Neural-network predictions for known or invented materials

With ML-DFT (r2SCAN), we obtain for HfZr$_{2}$YN$_{4}$ [P2/m] a volume-normalised absorption cross-section of a small spherical particle in water over 700–1350 nm of 1.3 μm²/μm³.

With ML-DFT (r2SCAN), we obtain for La$_{3}$MnRu$_{2}$C$_{6}$ [Imm2] a cohesive energy of the solid of 6.3 eV per atom.

Calculations on NbRh$_{3}$In$_{2}$ [P$\bar{3}$m1] with ML-DFT (r2SCAN) (remark: probably metallic, and in good metals electrons carry most of the heat) yield a minimum lattice contribution to the thermal conductivity of 0.72 W m⁻¹ K⁻¹.

Calculations on Ti$_{2}$Rh$_{9}$V [P4/mmm] with ML-DFT (r2SCAN) yield a bulk resistivity × electron mean free path of 9 ×10⁻¹⁶ Ω m².

With ML-r2SCAN+rVV10, we obtain for a (001)-oriented surface of Na$_{3}$Hf$_{2}$In$_{5}$F$_{18}$ [C2/m] (from the bulk band edges) an electron affinity (EA) of 2.9 eV.

With ML-DFT (r2SCAN), we obtain for Y$_{4}$BiS$_{3}$ [Cmmm] a density of 5.8 g/cm^3.

Calculations on CuBeGaSe3 [I-42d] with ML-r2SCAN+rVV10 yield a Poisson ratio (ν) of 0.28.

Calculations on RbHg$_{2}$O$_{2}$I [P6$_{2}$22] (temp. 300 K) with ML-r2SCAN+rVV10 yield a percent of lattice heat conduction due to interband phonon tunneling of 14.

Calculations on Nb$_{7}$Fe [I4/mmm] with ML-DFT (r2SCAN) yield a Poisson ratio (ν) of 0.38.

With ML-DFT (r2SCAN), we obtain for VNi$_{2}$Pd [P4/mmm] an imaginary part of the dielectric constant due to interband transitions at 1.5 eV of 51.

Calculations on cubic ZrMo$_{2}$O$_{8}$ [P2$_{1}$3] with ML-DFT (r2SCAN) yield a maximum d$_{33}$ over all directions of 4 pC/N.

Calculations on Si$_{2}$YIn$_{4}$ [Immm] with ML-DFT (r2SCAN) yield a longitudinal sound velocity v$_{L}$ of 3.9 km/s.

Calculations on ScSn$_{2}$ [Pnma] with ML-DFT (r2SCAN) yield a universal elastic anisotropy (A$_{U}$) of 0.5.

With ML-DFT (r2SCAN), we obtain for ScSnSi [Cmcm] a percentage of solar radiation absorbed by an opaque slab of 39 %.

With ML-DFT (r2SCAN), we obtain for Al$_{2}$ZnIn$_{2}$Cu$_{7}$ [P2$_{1}$/m] a lowest bulk plasmon energy of 13 eV.

Calculations on AgInTeSe [I212121] with ML-DFT (r2SCAN) yield a largest ω$_{LO}$ among the polar modes of 205 cm^-1.